Estimated by a model fitted to DFT

When diffusion of the Ag$_\text{Sc}$-V$_\text{Sc}$ complex in Sc$_2$O$_3$ in No. 206 (bixbyite, -5 charge state) is calculated with surrogate DFT (r2SCAN), the migration barrier is 2.22 eV.
When lanthanum diffusing interstitially in GeO$_2$ in No. 136 (rutile, +3 charge state) is calculated with ML-estimated DFT (r2SCAN), the migration barrier is 2.09 eV.
We ran ML-predicted DFT (r2SCAN) on Ti migration by the interstitial mechanism in SiC in F-43m (3C, charge 0) and found that its migration barrier is 2.27 eV.
When bismuth diffusing interstitially in MoS$_2$ in No. 194 (bulk 2H, +1 charge state) is calculated with surrogate DFT (r2SCAN), the migration barrier is 1.16 eV.
We ran estimated DFT (r2SCAN) on Zn migration by the interstitial mechanism in ZrO2 in P42/nmc (tetragonal, charge +2) and found that its migration barrier is 1.73 eV.
When diffusion of the P$_\text{O}$-V$_\text{O}$ complex in SiO$_2$ in No. 154 (α-quartz, -1 charge state) is calculated with estimated DFT (r2SCAN), the migration barrier is 4.78 eV.
We ran surrogate hybrid DFT (HSE06) on tantalum diffusing interstitially in In$_2$O$_3$ in No. 206 (bixbyite, +2 charge state) and found that its migration barrier is 1.74 eV.
We ran ML-DFT (r2SCAN) on Cu migration by the vacancy mechanism in C in Fd-3m (diamond-cubic, on C's site, paired with a vacancy of C, charge 0) and found that its migration barrier is 6.96 eV.
We ran ML-DFT (r2SCAN) on diffusion of the O$_\text{Ir}$-V$_\text{Ir}$ complex in Ir in No. 225 (fcc) and found that its migration barrier is 1.53 eV.
We ran ML-DFT (r2SCAN) on diffusion of the Se$_\text{N}$-V$_\text{N}$ complex in AlN in No. 186 (wurtzite, +2 charge state) and found that its migration barrier is 4.8 eV.
We ran ML-estimated hybrid DFT (HSE06) on bromine diffusing interstitially in ZrSiO$_4$ in No. 141 (zircon-type, +1 charge state) and found that its migration barrier is 0.28 eV.
We ran ML-estimated DFT (r2SCAN) on diffusion of the Re$_\text{Mg}$-V$_\text{Mg}$ complex in MgO in No. 225 (rock-salt, -1 charge state) and found that its migration barrier is 3.11 eV.
When palladium diffusing interstitially in WSe$_2$ in No. 194 (bulk 2H, neutral) is calculated with ML-estimated DFT (r2SCAN), the migration barrier is 1.04 eV.
When beryllium diffusing interstitially in YF$_3$ in No. 62 (orthorhombic, +2 charge state) is calculated with ML-predicted DFT (r2SCAN), the migration barrier is 0.86 eV.
We ran ML-predicted DFT (r2SCAN) on indium diffusing interstitially in Ga$_2$O$_3$ in No. 12 (β-phase, +1 charge state) and found that its migration barrier is 0.88 eV.
We ran estimated hybrid DFT (HSE06) on manganese diffusing interstitially in GaP in No. 216 (zinc-blende, neutral) and found that its migration barrier is 0.57 eV.
We ran surrogate DFT (r2SCAN) on arsenic diffusing interstitially in ZnO in No. 186 (wurtzite, +5 charge state) and found that its migration barrier is 1.76 eV.
When tin diffusing interstitially in Cu$_2$O in No. 224 (cuprite, +4 charge state) is calculated with ML-predicted DFT (r2SCAN), the migration barrier is 1.12 eV.
We ran ML-DFT (r2SCAN) on yttrium diffusing interstitially in BeO in No. 186 (wurtzite, +3 charge state) and found that its migration barrier is 2.03 eV.
We ran ML-predicted hybrid DFT (HSE06) on silver diffusing interstitially in ordered In$_{0.5}$Ga$_{0.5}$As in No. 115 (ordered zinc-blende, +2 charge state) and found that its migration barrier is 0.49 eV.
When palladium diffusing interstitially in Y$_2$O$_3$ in No. 206 (bixbyite, +1 charge state) is calculated with ML-hybrid DFT (HSE06), the migration barrier is 0.85 eV.
We ran ML-DFT (r2SCAN) on diffusion of the F$_\text{O}$-V$_\text{O}$ complex in TiO$_2$ in No. 136 (rutile, +3 charge state) and found that its migration barrier is 1.04 eV.
We ran ML-hybrid DFT (HSE06) on tantalum diffusing interstitially in GaSb in No. 216 (zinc-blende, +2 charge state) and found that its migration barrier is 1.57 eV.
When diffusion of the Br$_\text{O}$-V$_\text{O}$ complex in Al$_2$O$_3$ in No. 167 (corundum, +1 charge state) is calculated with ML-predicted hybrid DFT (HSE06), the migration barrier is 4.9 eV.